Zn2BeSSe2 (11-20) surface (P3m1)
functional: ML-r2SCAN+rVV10
E_vac − E_VBM: 6.16 eV